# Machine-learning estimates

Formula	Theory	Remark	Result
Pt7Cu on Si(111)	ML-r2SCAN with HSE06 band edges	this method failed a lab check	electron barrier 0.66 eV
non-crystalline Al0.43Hf0.33Te0.24O1.78	ML-r2SCAN+rVV10	a learned potential made the glass	formation energy -2.86 eV/atom
amorphous Ti57Si37La6 oxide	ML-HSE06	a learned potential made the glass	estimated gap with tail states 4.32 eV
non-crystalline S0.31Sb0.28Te0.24Se0.17	ML-r2SCAN+rVV10	a learned potential made the glass	density 4.82 g/cm³